Output of a DFT surrogate for known or invented materials (not calculations)

Formula, Symmetry, Case, Theory, Specific surface energy [J/m2]
Sr3ZnIn, P21/m, (101) surface, ML-DFT (r2SCAN), 0.50